HgCo2O4 (Fd-3m) was studied in ML-r2SCAN+U, where its Young's modulus (Y) equals 155 GPa.